Estimates, from a fitted model

For each compound: ML-estimated heat of formation [eV/atom]; ML-estimated Debye temperature [kelvin]
Cu0.25Ba0.75VO5.5H4 | -1.80 345
Sb2Hg | 0.01 148
YIO (No. 129) | -3.02 224
Tb5P2 | -1.02 243
Cs4TiO4 | -2.25 163
La6As5 | -1.58 247
Rb6Y2Al3O3F15 | -3.60 343
SrCe0.98Y0.02O2.975 | -3.53 404
BaAgSe (P4/nmm) | -1.33 200
molybdenum triselenide (No. 14) | -0.47 201
Sr3Sb0.85Si0.15 | -0.67 188
CeMo2 | 0.00 214
CuI2 | -0.23 134
Sr3MnSb2O9 | -2.50 416
Ba6Li10P3IN12 | -0.98 352
HfSiS4 (No. 141) | -1.31 336